Machine-learning estimates, not calculations

## orthorhombic NiGe (011) with a fcc Ni (100) overlayer
surrogate r²SCAN+rVV10 results
separation work: 3.16 J m-2

## tetragonal Ba₂CaWO₆ (110) with a tetragonal CuMnAs (001) overlayer
surrogate r²SCAN+rVV10 results
remark: this method failed a lab check: work of separation
separation work: 1.17 J m-2

## hexagonal MoTe₂ (0001) with a cubic InAs (100) overlayer
surrogate r²SCAN+rVV10 results
separation work: 0.34 J m-2

## orthorhombic Sb₂Se₃ (100) with a cubic PtP₂ (100) overlayer
surrogate r²SCAN+rVV10 results
separation work: 0.67 J m-2

## Fm-3m Ir(100) on P63/mmc Ti3Al(10-10)
surrogate r²SCAN+rVV10 results
separation work: 6.2 J m-2

## F-43m AlAs(111)A on Fd-3m Si(111)
surrogate r²SCAN+rVV10 results
separation work: 1.85 J m-2

## hexagonal CdS (101̄0) with a hexagonal Ta₂AlC (0001) overlayer
surrogate r²SCAN+rVV10 results
remark: this method failed a lab check: work of separation
separation work: 2.38 J m-2

## In(101) on Ca-ended CaSnO3(010) (orthorhombic perovskite structure)
surrogate r²SCAN+rVV10 results
remark: this method failed a lab check: a work of adhesion's change between two substrates
ideal work of separation (W_sep): 0.75 J m-2

## C2/m Sr2Ru3O10(100) on P-6c2 BaTiSi3O9(0001)
surrogate r²SCAN+rVV10 results
remark: this method failed a lab check: work of separation
separation work: 0.93 J m-2

## tetragonal Ca₄Sb₂O (001) with a tetragonal PdS (001) overlayer
surrogate r²SCAN+rVV10 results
separation work: 1.65 J m-2

## tetragonal Zr₅Te₄ (110) with a hexagonal NbSe₂ (0001) overlayer
surrogate r²SCAN+rVV10 results
separation work: 1.03 J m-2

## monoclinic ScTaO₄ (110) with an orthorhombic Pd₃S (110) overlayer
surrogate r²SCAN+rVV10 results
remark: this method failed a lab check: work of separation
separation work: 0.93 J m-2

## Pm-3m Ti3InN(111) on Pm-3m BaZrO3(100)
surrogate r²SCAN+rVV10 results
remark: this method failed a lab check: work of separation
separation work: 1.91 J m-2

## tetragonal Sr₂Nb₅O₉ (001) with a CsCl-type SmRh (100) overlayer
surrogate r²SCAN+rVV10 results
separation work: 2.27 J m-2

## orthorhombic Sb₂Se₃ (101) with a hexagonal YB₂ (101̄0) overlayer
surrogate r²SCAN+rVV10 results
remark: this method failed a lab check: work of separation
separation work: 2.77 J m-2

## orthorhombic Ti₆Ge₅ (010) with a rock-salt HgPo (110) overlayer
surrogate r²SCAN+rVV10 results
separation work: 1.94 J m-2